Estimates from a network trained on simulations for materials that may not exist:

| Formula | Space group | Method | Predicted Eg [eV] |
|---|---|---|---|
| K24SrHg7Br40 | I-4m2, #119 | ML-HSEsol | 3.31 |
| RaRhF6 | R-3m, #166 | ML-hybrid DFT (HSE06) | 2.21 |
| Ba5Mo2N7 | P-1, #2 | ML-hybrid DFT (HSE06) | 1.70 |
| Na2AgYCl6 | R3 | ML-hybrid DFT (HSE06) | 5.24 |
| Th5Mn4In6Cu6Ag4Se20 | P-1, #2 | ML-hybrid DFT (HSE06) | 1.41 |
| LuBi3O4Cl4 | Amm2, #38 | ML-hybrid DFT (HSE06) | 3.82 |
| InRh3S6 | I41/amd | ML-hybrid DFT (HSE06) | 1.40 |
| CuAg6Sb3MoN2 | P4/mmm, #123 | ML-hybrid DFT (HSE06) | 0.00 |